Estimated by a model fitted to DFT

{"compound": "Ta (100)/Na (110) interface", "method": "ML-predicted r2SCAN+rVV10", "work of separation [J/m²]": 1.15}
{"compound": "Fd-3m LaMg2(111) on P63/mmc Be(0001)", "method": "ML-predicted r2SCAN+rVV10", "work of separation [J/m²]": 2.49}
{"compound": "NiB (111)/ZnAl₂Te₄ (100) interface", "method": "ML-predicted r2SCAN+rVV10", "remark": "this method failed a lab check: work of separation", "work of separation [J/m²]": 0.29}
{"compound": "hexagonal Co (10-10)/HfTe₂ (0001) interface", "method": "ML-predicted r2SCAN+rVV10", "work of separation [J/m²]": 1.01}
{"compound": "V₃S (110)/V (100) interface", "method": "ML-predicted r2SCAN+rVV10", "work of separation [J/m²]": 4.01}
{"compound": "CoAl(110) on RhSi(110) (FeSi structure)", "method": "ML-predicted r2SCAN+rVV10", "remark": "this method has passed no lab check, and failed one on pairs that react", "work of separation [J/m²]": 3.34}
{"compound": "Ni₃Sn₄ (20-1)/CaAg (010) interface", "method": "ML-predicted r2SCAN+rVV10", "work of separation [J/m²]": 1.77}
{"compound": "AuSn₄ (010)/Hg₃S₂Cl₂ (100) interface", "method": "ML-predicted r2SCAN+rVV10", "remark": "this method failed a lab check: work of separation", "work of separation [J/m²]": 0.72}
{"compound": "Na₂S (111)/PrBr₃ (10-10) interface", "method": "ML-predicted r2SCAN+rVV10", "work of separation [J/m²]": 0.24}
{"compound": "ZrSi (001)/Mn₃Ga (001) interface", "method": "ML-predicted r2SCAN+rVV10", "work of separation [J/m²]": 2.81}
{"compound": "Fe (110)/NaTmS₂ (10-14) interface", "method": "ML-predicted r2SCAN+rVV10", "remark": "this method failed a lab check: work of separation", "work of separation [J/m²]": 1.71}
{"compound": "Ta₄AlC₃ (0001)/Au (100) interface", "method": "ML-predicted r2SCAN+rVV10", "work of separation [J/m²]": 4.05}
{"compound": "Fm-3m Al(111) on R-3m PdCoO2(01-15)", "method": "ML-predicted r2SCAN+rVV10", "work of separation [J/m²]": 3.93}
{"compound": "TiC (100)/Ta₂Se (001) interface", "method": "ML-predicted r2SCAN+rVV10", "work of separation [J/m²]": 0.53}
{"compound": "PdTe (10-11)/ScSi (010) interface", "method": "ML-predicted r2SCAN+rVV10", "work of separation [J/m²]": 2.49}
{"compound": "IrO₂ (101)/SmSI (0001) interface", "method": "ML-predicted r2SCAN+rVV10", "remark": "this method failed a lab check: work of separation", "work of separation [J/m²]": 0.38}
{"compound": "LaAsTe (100)/PbS (100) interface", "method": "ML-predicted r2SCAN+rVV10", "work of separation [J/m²]": 0.92}
{"compound": "HfH₂ (101)/KYS₂ (10-14) interface", "method": "ML-predicted r2SCAN+rVV10", "remark": "this method failed a lab check: work of separation", "work of separation [J/m²]": 0.71}
{"compound": "TiAl (001)/tetragonal PbTiO₃ (100) interface", "method": "ML-predicted r2SCAN+rVV10", "remark": "this method failed a lab check: work of separation", "work of separation [J/m²]": 3.83}
{"compound": "TaRu (110)/Sn (100) interface", "method": "ML-predicted r2SCAN+rVV10", "work of separation [J/m²]": 2.85}
{"compound": "Ag (111)/HfC (100) interface", "method": "ML-predicted r2SCAN+rVV10", "work of separation [J/m²]": 1.6}
{"compound": "La₂GeI₂ (0001)/As₂S₃ (010) interface", "method": "ML-predicted r2SCAN+rVV10", "work of separation [J/m²]": 0.19}
{"compound": "Li₂Se (110)/LaOBr (001) interface", "method": "ML-predicted r2SCAN+rVV10", "work of separation [J/m²]": 0.35}
{"compound": "Tm (10-11)/LuMg (110) interface", "method": "ML-predicted r2SCAN+rVV10", "work of separation [J/m²]": 2.11}
{"compound": "Pnma ZrPtGe(001) on Immm K2PtS2(011)", "method": "ML-predicted r2SCAN+rVV10", "remark": "this method failed a lab check: work of separation", "work of separation [J/m²]": 0.83}
{"compound": "Tc (10-10)/Nb₂Se₃ (10-1) interface", "method": "ML-predicted r2SCAN+rVV10", "work of separation [J/m²]": 1.92}
{"compound": "ZnSe (110)/LaTaO₄ (001) interface", "method": "ML-predicted r2SCAN+rVV10", "work of separation [J/m²]": 0.74}
{"compound": "LiOH (001)/Ag₂SeO₄ (011) interface", "method": "ML-predicted r2SCAN+rVV10", "work of separation [J/m²]": 0.4}
{"compound": "Ag₂BaGeS₄ (110)/MgI₂ (0001) interface", "method": "ML-predicted r2SCAN+rVV10", "work of separation [J/m²]": 0.25}
{"compound": "La (001)/LaGaO₃ (010)", "method": "ML-predicted r2SCAN+rVV10", "remark": "this method failed a lab check: a work of adhesion's change between two substrates", "work of separation [J/m²]": 3.55}
{"compound": "Mo₂C (101)/TbPO₄ (100) interface", "method": "ML-predicted r2SCAN+rVV10", "remark": "this method failed a lab check: work of separation", "work of separation [J/m²]": 1.46}
{"compound": "Pnma NiSi(001) on 4H SiC(11-20)", "method": "ML-predicted r2SCAN+rVV10", "remark": "this method failed a lab check: work of separation", "work of separation [J/m²]": 2.88}